# Surrogate-model predictions for materials that may not exist (not first-principles results)

Na₂GeTe₃ (space group Cmc2₁) | ML-r2SCAN meta-GGA | bulk modulus: 17 GPa
interface of Al₀.₆₈₇₅In₀.₃₁₂₅N with Ga₀.₁₂₅Al₀.₈₇₅N on GaN(101̄0) | ML-HSE06+SOC (remark: this method failed a lab check) | electron barrier from the first layer into the second: 1.2 eV